## NiSeS (P-3m1)
ML-r2SCAN+rVV10 results
heat of formation: -0.33 eV per atom

## Sr2CaUN4 (P2/m)
ML-HSE results
high-frequency dielectric constant ε∞: 6.09

## Mg5Bi (Cmmm)
ML-r²SCAN results
estimated E_gap: 0.00 eV

## InTe2Se (P21/c)
ML-HSE results
estimated E_gap: 0.79 eV

## Te2As4O9F9 (Pmmn), (011) surface
ML-r2SCAN+rVV10 results
ionization potential (IP): 7.88 eV

## Rb2HPO3 (Pnma)
ML-r2SCAN and HSE06 results
static dielectric constant κ: 6.40

## Cs6TlPb8Au (P213)
ML-r²SCAN results
remark: without LO-TO splitting
highest phonon wavenumber at q = 0 (without LO–TO splitting): 160 cm⁻¹

## Nb4Ge2C (130) (Pbam)
ML-RPBE results
C adsorption energy (RPBE): 1.18 eV